Surrogate-model predictions

Formula  Symmetry  Case  Functional  Remark  Result
bixbyite Y2O3  -  nearest-neighbour pair of one Sc atom in place of a host Y atom and Lu at a site normally held by Y  estimated HSE06  -  binding energy (attraction positive) for Lu_Y(0) + Sc_Y(-1) → Lu_Y–Sc_Y(-1) 0.08 eV
β-Ga2O3  -  Ga_i interstitial beside Cu at a Ga site  ML-HSE06  -  binding energy with pair and constituents neutral 6.57 eV
InGaZnO4  P2/m  Sc in place of one Ga atom next to an O interstitial, an ordered alloy  estimated HSE06  -  binding energy (positive if they attract) (Sc_Ga(0) + O_i(+1) → Sc_Ga–O_i(+1)) 0.29 eV
4H-SiC  -  Sb on the C sublattice immediately neighbouring a single Mn interstitial  ML-HSE06  shallow levels aren't counted  transition level below conduction band (+3/+2) 2.63 eV